Values estimated by a neural network for known or invented materials:

- amorphous As4Se85Te11: ML-r2SCAN with HSE06's shift (remark: a learned potential made the glass; this method failed a lab check) estimated Tauc gap energy ET 1.20 eV
- amorphous 32.9Ta2O5·57.1SrO·6.4Y2O3·3.6Al2O3: ML-r2SCAN with HSE06's shift (remark: a learned potential made the glass; this method failed a lab check) estimated Tauc gap energy ET 5.19 eV
- amorphous La59Si29Sn12 oxynitride with 38% N: ML-r2SCAN with HSE06's shift (remark: a learned potential made the glass; this method failed a lab check) estimated Tauc gap energy ET 3.40 eV
- amorphous 34.2Bi2O3·43PbO·22.8SrO: ML-r2SCAN with HSE06's shift (remark: a learned potential made the glass; this method failed a lab check) estimated Tauc gap energy ET 2.86 eV
- amorphous 45.2ZnO·41.8SiO2·13B2O3: ML-r2SCAN with HSE06's shift (remark: a learned potential made the glass; this method failed a lab check) estimated Tauc gap energy ET 4.53 eV
- amorphous Zr59Hf28Sc13 oxide: ML-r2SCAN with HSE06's shift (remark: a learned potential made the glass; this method failed a lab check) estimated Tauc gap energy ET 5.17 eV
- a-Al18Ge21Te27S34: ML-r2SCAN with HSE06's shift (remark: a learned potential made the glass; this method failed a lab check) estimated Tauc gap energy ET 1.12 eV
- a-Si16Sb16Te68: ML-r2SCAN with HSE06's shift (remark: a learned potential made the glass; this method failed a lab check) estimated Tauc gap energy ET 0.89 eV